Machine-learning estimates, not calculations

Task: estimate the ML-HSE06 result for interstitial Cu next to interstitial N in α-Al2O3 (R-3c).
Answer: binding energy (positive if they attract) (Cu_i(+2) + N_i(0) → Cu_i–N_i(+2)) 0.79 eV

Q: What does ML-estimated HSE06 give for the Sn_C-H_i complex in 4H-SiC?
A: The binding energy (positive if they attract) (Sn_C(+1) + H_i(+1) → Sn_C–H_i(+2)) is 0.17 eV.